{"formula": "Cd₂Zn₃O₅", "sg": "P2₁, #4", "case": "Cl atom occupying an O lattice site", "xc": "ML-DD-RSH-CAM", "remark": "further charges may be stable", "charge-state transition level (+/0) referenced to the VBM [eV]": 2.55}
{"formula": "AgNiSiO3(OH)", "sg": "P21", "case": "H vacancy", "xc": "ML-r²SCAN with HSE06 band edges", "remark": "further charges may be stable", "charge-state transition level (+/0) referenced to the VBM [eV]": 0.40}
{"formula": "Zn₂Ge₂AsP₃", "sg": "C2, #5", "case": "vacancy on the Ge sublattice", "xc": "ML-DFT-HSE06", "remark": "further charges may be stable", "charge-state transition level (+/0) referenced to the VBM [eV]": 0.21}
{"formula": "C₇H₆HgI₂N₂", "sg": "P2₁/c, #14", "case": "N self-interstitial", "xc": "ML-DFT-HSE06", "remark": "further charges may be stable", "charge-state transition level (+/0) referenced to the VBM [eV]": 0.77}
{"formula": "Ca6SiGe2S12", "sg": "Pnma", "case": "interstitial Ge", "xc": "ML-DFT-HSE06", "remark": "further charges may be stable", "charge-state transition level (+/0) referenced to the VBM [eV]": 1.81}
{"formula": "ZrSnS₃", "sg": "Pnma, #62", "case": "Nb atom occupying a Zr lattice site", "xc": "ML-DD-RSH-CAM", "remark": "further charges may be stable", "charge-state transition level (+/0) referenced to the VBM [eV]": 0.77}
{"formula": "ZrS₃ (zirconium trisulphide)", "sg": "P2₁/m, #11", "case": "F atom occupying a S lattice site", "xc": "ML-r²SCAN+rVV10 with HSE06 band edges", "remark": "further charges may be stable", "charge-state transition level (+/0) referenced to the VBM [eV]": 1.88}
{"formula": "GaTaO₄ (gallium orthotantalate)", "sg": "P2/c, #13", "case": "Mo atom occupying a Ta lattice site", "xc": "ML-r²SCAN with HSE06 band edges", "remark": "further charges may be stable", "charge-state transition level (+/0) referenced to the VBM [eV]": 3.37}
{"formula": "ScSnAsO₅", "sg": "P2, #3", "case": "H in an interstitial position", "xc": "ML-DFT-HSE06", "remark": "further charges may be stable", "charge-state transition level (+/0) referenced to the VBM [eV]": 2.51}
{"formula": "YAsO₃", "sg": "P6₃cm, #185", "case": "As on the Y site", "xc": "ML-r²SCAN with HSE06 band edges", "remark": "further charges may be stable", "charge-state transition level (+/0) referenced to the VBM [eV]": 1.05}
{"formula": "SrCdGeP10", "sg": "I-42d", "case": "P on Ge's site", "xc": "ML-DFT-HSE06", "remark": "further charges may be stable", "charge-state transition level (+/0) referenced to the VBM [eV]": 1.49}
{"formula": "La₂Sn₂O₇ (lanthanum stannate)", "sg": "Fd3̄m, #227", "case": "O self-interstitial", "xc": "ML-DFT-HSE06", "remark": "further charges may be stable", "charge-state transition level (+/0) referenced to the VBM [eV]": 0.76}
{"formula": "As₄S₄ (arsenic monosulfide)", "sg": "C2/c, #15", "case": "Cl atom occupying a S lattice site", "xc": "ML-r²SCAN+rVV10 with HSE06 band edges", "remark": "further charges may be stable", "charge-state transition level (+/0) referenced to the VBM [eV]": 0.95}
{"formula": "CaAl₃Si₃P₅", "sg": "P31m, #157", "case": "H in an interstitial position", "xc": "ML-DD-RSH-CAM", "remark": "further charges may be stable", "charge-state transition level (+/0) referenced to the VBM [eV]": 0.91}
{"formula": "Na2AuSb", "sg": "Cmcm", "case": "Nd on Na's site", "xc": "ML-DFT-HSE06", "remark": "further charges may be stable; 4f levels left out", "charge-state transition level (+/0) referenced to the VBM [eV]": 0.66}
{"formula": "NdGdV₂O₈", "sg": "Cmm2, #35", "case": "F atom occupying an O lattice site", "xc": "ML-r²SCAN with HSE06 band edges", "remark": "further charges may be stable; 4f levels left out", "charge-state transition level (+/0) referenced to the VBM [eV]": 3.23}